Values estimated by a neural network for materials that may not exist.

ML-r²SCAN run on Ca6Co6Ag5GeAu3 (C2/m) finished: smallest principal plasma frequency = 2.18 eV
ML-r²SCAN run on LaCuAgSi2 (I-4m2) finished: smallest principal plasma frequency = 4.38 eV
ML-r²SCAN run on strontium copper germanide (Sr3Cu8Ge) (R3m) finished: smallest principal plasma frequency = 2.50 eV
ML-r²SCAN run on PtCu5 (C2/m) finished: smallest principal plasma frequency = 6.22 eV
ML-r²SCAN run on Nb2Pd5Pt5 (C2/m) finished: smallest principal plasma frequency = 2.47 eV
ML-r²SCAN run on Zr6Al3Zn14FeMo2 (P2/c) finished: smallest principal plasma frequency = 1.68 eV
ML-r²SCAN run on Sr-Cu-Zn-Rh compound SrCuZn2Rh (Imm2) finished: smallest principal plasma frequency = 4.03 eV
ML-r²SCAN run on Hf-Mn-Rh compound Hf4MnRh3 (P4/mmm) finished: smallest principal plasma frequency = 3.38 eV
ML-r²SCAN run on Ti-Rh-Ni compound Ti3Rh2Ni (P4/mmm) finished: smallest principal plasma frequency = 3.07 eV
ML-r²SCAN run on Ir-Zn-Ni compound Ir6ZnNi4 (P-6m2) finished: smallest principal plasma frequency = 2.86 eV
ML-r²SCAN run on palladium copper antimonide (PdCu5Sb3) (Pmmn) finished: smallest principal plasma frequency = 3.95 eV
ML-r²SCAN run on Ca-Mn-Ni compound Ca2MnNi2 (C2/c) finished: smallest principal plasma frequency = 2.04 eV